Surrogate-model predictions

With surrogate r2SCAN+rVV10, we obtain for P6222 TaGe2(10-10) on Fd-3m ScNi2(110) a work of separation of 4.13 J/m².